Estimates for ideal, clean interfaces

hexagonal YGa2(10-11)/cubic InSb(110) | ML-estimated r2SCAN+rVV10 (remark: this method failed a lab check: work of separation) | work of separation 1.14 J m⁻²